- Pd₃SnO₈ (013) surface (space group Immm, #71): ML-r²SCAN surface energy σ 1.37 J m⁻²
- In₂CeSe₃ (101) surface (space group P2₁/m, #11): ML-r²SCAN+rVV10 surface energy σ 0.33 J m⁻²